Machine-learning estimates, not calculations

| Crystal | Symmetry | System | Theory | Migration barrier [eV] |
|---|---|---|---|---|
| Si3N4 | P63/m | S migration by the interstitial mechanism, β-phase, charge +2 | ML-predicted r²SCAN | 0.59 |
| cubic Cu2O | Pn-3m | sulfur interstitial migration, cuprite, q = -2 | ML-estimated r²SCAN | 0.35 |
| hexagonal SiC | P63mc | V_Si-mediated Bi_Si diffusion, 4H, q = -1 | estimated r²SCAN | 4.46 |
| tetragonal ZrSiO4 | I41/amd | arsenic interstitial migration, zircon-type, q = -1 | ML-HSE06 | 0.73 |
| LaAlO3 | R-3c | Mn migration by the interstitial mechanism, rhombohedral, charge 0 | ML-estimated r²SCAN | 1.25 |
| AlAs | F-43m | Ga migration by the interstitial mechanism, zinc-blende, charge +3 | surrogate r²SCAN | 1.19 |
| tetragonal GeO2 | P42/mnm | beryllium interstitial migration, rutile, q = +2 | ML-predicted r²SCAN | 0.71 |
| tetragonal SnO | P4/nmm | platinum interstitial migration, tetragonal, q = +2 | ML-predicted HSE06 | 1.18 |
| hexagonal ZnO | P63mc | ruthenium interstitial migration, wurtzite, q = +1 | ML-predicted HSE06 | 0.95 |
| cubic Al | Fm-3m | V_Al-mediated P_Al diffusion, fcc | ML-estimated r²SCAN | 0.95 |
| cubic CdTe | F-43m | lanthanum interstitial migration, zinc-blende, q = +3 | ML-predicted r²SCAN | 1.08 |
| cubic CoSi2 | Fm-3m | V_Co-mediated S_Co diffusion, fluorite-type | surrogate r²SCAN | 3.1 |
| cubic Y3Al5O12 | Ia-3d | sulfur interstitial migration, garnet, q = +2 | ML-predicted r²SCAN | 1.23 |
| cubic Si | Fd-3m | boron interstitial migration, diamond-cubic, q = 0 | ML-estimated r²SCAN | 0.74 |
| cubic GaP | F-43m | V_Ga-mediated Ta_Ga diffusion, zinc-blende, q = -1 | estimated r²SCAN | 2.18 |
| In2O3 | Ia-3 | Mn migration by the vacancy mechanism, bixbyite, on In's site, paired with a vacancy of In, charge +1 | ML-HSE06 | 2.86 |
| BN | P63/mmc | Bi migration by the interstitial mechanism, hexagonal, charge +2 | surrogate HSE06 | 0.51 |
| TiO2 | I41/amd | Co migration by the interstitial mechanism, anatase, charge +1 | estimated r²SCAN | 0.85 |
| cubic CaF2 | Fm-3m | beryllium interstitial migration, fluorite-type, q = +2 | ML-HSE06 | 0.96 |
| Ga2O3 | C2/m | P migration by the vacancy mechanism, β-phase, on O's site, paired with a vacancy of O, charge +3 | surrogate r²SCAN | 2.21 |
| cubic ZrN | Fm-3m | V_N-mediated Fe_N diffusion, rock-salt | estimated r²SCAN | 3.73 |
| cubic GaAs | F-43m | oxygen interstitial migration, zinc-blende, q = 0 | ML-HSE06 | 2.04 |
| cubic TiC | Fm-3m | V_C-mediated Br_C diffusion, rock-salt | ML-estimated r²SCAN | 4.01 |
| MoS2 | P63/mmc | Ga migration by the interstitial mechanism, bulk 2H, charge +3 | ML-estimated r²SCAN | 1.14 |
| Sc2O3 | Ia-3 | As migration by the vacancy mechanism, bixbyite, on O's site, paired with a vacancy of O, charge +1 | estimated r²SCAN | 2.18 |
| cubic ZnTe | F-43m | antimony interstitial migration, zinc-blende, q = -1 | estimated HSE06 | 0.73 |
| tetragonal SnO2 | P42/mnm | zirconium interstitial migration, rutile, q = +3 | ML-predicted r²SCAN | 1.24 |
| C | Fd-3m | As migration by the interstitial mechanism, diamond-cubic, charge -1 | ML-HSE06 | 4.99 |
| hexagonal AlN | P63mc | chromium interstitial migration, wurtzite, q = +2 | ML-estimated r²SCAN | 2.4 |
| hexagonal BeO | P63mc | V_O-mediated Te_O diffusion, wurtzite, q = -2 | ML-r²SCAN | 5.58 |
| orthorhombic YF3 | Pnma | sulfur interstitial migration, orthorhombic, q = +2 | surrogate HSE06 | 1.37 |
| hexagonal GaN | P63mc | V_N-mediated P_N diffusion, wurtzite, q = +3 | estimated r²SCAN | 3 |